Estimates for ideal, clean interfaces

{"compound": "Pnma Ni2Si(100) on R-3m MgAl2Se4(0001)", "method": "ML-estimated r²SCAN+rVV10", "remark": "this method failed a lab check: work of separation", "W_sep [J/m²]": 1.22}
{"compound": "Mg (0001) [P63/mmc] on PdTe (10-10) [P63/mmc]", "method": "ML-estimated r²SCAN+rVV10", "W_sep [J/m²]": 1.32}
{"compound": "CuS (0001) [P63/mmc] on CaPtO3 (010) [Cmcm]", "method": "ML-estimated r²SCAN+rVV10", "remark": "this method failed a lab check: work of separation", "W_sep [J/m²]": 2.04}
{"compound": "R-3c InF3(0001) on Pmc21 ScAlN2(100) [wurtzite (11-20)]", "method": "ML-estimated r²SCAN+rVV10", "W_sep [J/m²]": 1.42}
{"compound": "Pt(111) on HfO2(001) (tetragonal zirconia structure)", "method": "ML-estimated r²SCAN+rVV10", "remark": "this method failed a lab check: a work of adhesion's change between two substrates", "W_sep [J/m²]": 1.27}
{"compound": "IrO2 (101) [P42/mnm] on Hf (0001) [P63/mmc]", "method": "ML-estimated r²SCAN+rVV10", "W_sep [J/m²]": 6.47}
{"compound": "Rh (110) [Fm-3m] on Ca2AsI (0001) [R-3m]", "method": "ML-estimated r²SCAN+rVV10", "remark": "this method failed a lab check: work of separation", "W_sep [J/m²]": 0.91}
{"compound": "Ni3B (001) [Pnma] on MgBr2 (0001) [P-3m1]", "method": "ML-estimated r²SCAN+rVV10", "remark": "this method failed a lab check: work of separation", "W_sep [J/m²]": 0.37}
{"compound": "RbI (100) [Fm-3m] on RbGeI3 (100) [Pm-3m]", "method": "ML-estimated r²SCAN+rVV10", "W_sep [J/m²]": 0.15}
{"compound": "AlGaN2 (100) [Pmc21] [wurtzite (11-20)] on ZnPtF6 (01-12) [R-3]", "method": "ML-estimated r²SCAN+rVV10", "W_sep [J/m²]": 1.69}
{"compound": "SrNb4O6 (001) [P4/mmm] on CoGa (110) [Pm-3m]", "method": "ML-estimated r²SCAN+rVV10", "W_sep [J/m²]": 1.58}
{"compound": "Fd-3m YIr2(100) on P63/mmc Ru(10-10)", "method": "ML-estimated r²SCAN+rVV10", "W_sep [J/m²]": 4.43}